Estimates, from a fitted model

ML-estimated band gap [electron volts]
PdSe0.38S1.62: 0.74
Sr1.92Er0.08CdTeO6: 3.9
CuGa0.9In0.1S2: 2.3
orthorhombic Ba2Os2O7 (Imma): 0.23
F10Li2Na5Sm: 9.5
K2Sr0.06Ba0.94P2S6: 4.0
Mg3Zn3Cr2Ge6Sb16: 0.36
Ru0.02Nb0.98Ni2BO6: 2.8
SbTeBr: 1.4
Sr0.9Ca0.1ZnSO (Cmcm): 3.5
Pb0.95Mg0.05Te: 0.37
KMgPO4: 7.4
Te0.93Se0.07: 0.40
CsAgZrS3: 1.8
NaEuSiS4: 1.9
BeHg3S4: 1.5